Surrogate-model predictions

surrogate r2SCAN+rVV10 run on P63/mcm Nb5N6(0001) on Fm-3m ScB12(111) finished: work of separation = 3.62 J/m²
surrogate r2SCAN+rVV10 run on Nb₄O₅(201) (P4₂/nmc)/La(0001) (P6₃/mmc) finished: work of separation = 2.18 J/m²
surrogate r2SCAN+rVV10 run on Co₂Al₉(001) (P2₁/c)/AlP(100) (F4̄3m) (remark: this method failed a lab check: work of separation) finished: work of separation = 1.97 J/m²
surrogate r2SCAN+rVV10 run on W(110) (Im3̄m)/TlBiS₂(0001) (R3̄m) (remark: this method failed a lab check: work of separation) finished: work of separation = 0.74 J/m²
surrogate r2SCAN+rVV10 run on Pm-3m PrMg(110) on Fm-3m SrF2(110) (remark: this method failed a lab check: work of separation) finished: work of separation = 0.84 J/m²
surrogate r2SCAN+rVV10 run on Fm-3m Co(100) on P63/mmc Ta2AlC(0001) finished: work of separation = 5.32 J/m²
surrogate r2SCAN+rVV10 run on BaHfN₂(001) (P4/nmm)/Cu₂S(100) (P4₃2₁2) finished: work of separation = 0.63 J/m²
surrogate r2SCAN+rVV10 run on R-3c LaAlO3(10-14) on Pnma YFeO3(100) finished: work of separation = 3.79 J/m²
surrogate r2SCAN+rVV10 run on ScPt₃(110) (Pm3̄m)/CuInS₂(110) (I4̄2d) (remark: this method failed a lab check: work of separation) finished: work of separation = 2.31 J/m²
surrogate r2SCAN+rVV10 run on CdSe(100) (F4̄3m)/KPrS₂(101̄4) (R3̄m) finished: work of separation = 0.64 J/m²
surrogate r2SCAN+rVV10 run on ZrTe₅(010) (Cmcm)/NbAs(103) (I4₁md) finished: work of separation = 0.53 J/m²
surrogate r2SCAN+rVV10 run on Nb₅Te₄(100) (I4/m)/BaSb₂O₆(101̄2) (P3̄1m) (remark: this method failed a lab check: work of separation) finished: work of separation = 0.96 J/m²
surrogate r2SCAN+rVV10 run on Fm-3m Pb(110) on I-42d CuAlS2(110) (remark: this method failed a lab check: work of separation) finished: work of separation = 0.53 J/m²
surrogate r2SCAN+rVV10 run on HfH₂(112) (I4/mmm)/Lu₂Ti₂O₇(100) (Fd3̄m) (remark: this method failed a lab check: work of separation) finished: work of separation = 1.61 J/m²
surrogate r2SCAN+rVV10 run on NbGa₃(101) (I4/mmm)/ScSi(010) (Cmcm) finished: work of separation = 2.22 J/m²
surrogate r2SCAN+rVV10 run on F-43m HfPdSn(100) on Cmc21 Mg2PN3(100) finished: work of separation = 1.12 J/m²
surrogate r2SCAN+rVV10 run on Sr(101̄1) (P6₃/mmc)/KF(100) (Fm3̄m) (remark: this method failed a lab check: work of separation) finished: work of separation = 0.27 J/m²
surrogate r2SCAN+rVV10 run on ScRh₃(111) (Pm3̄m)/Mo₅Si₃(110) (I4/mcm) finished: work of separation = 4.66 J/m²
surrogate r2SCAN+rVV10 run on Pm-3m YbPd(110) on I-42m V3S(100) finished: work of separation = 2.22 J/m²
surrogate r2SCAN+rVV10 run on PbSe(100) (Fm3̄m)/RuAs₂(101) (Pnnm) finished: work of separation = 1.17 J/m²
surrogate r2SCAN+rVV10 run on Pnma MoO3(100) on P42/nmc ZrO2(100) finished: work of separation = 0.62 J/m²
surrogate r2SCAN+rVV10 run on P-3m1 Cs2PtC2(11-20) on I41/amd CaCrO4(110) finished: work of separation = 0.69 J/m²
surrogate r2SCAN+rVV10 run on Fd-3m ZrW2(110) on Ia-3 Gd2O3(110) (remark: this method failed a lab check: work of separation) finished: work of separation = 2.81 J/m²
surrogate r2SCAN+rVV10 run on I41/amd Sn(100) on P42/mnm GeO2(110) (remark: this method failed a lab check: work of separation) finished: work of separation = 0.9 J/m²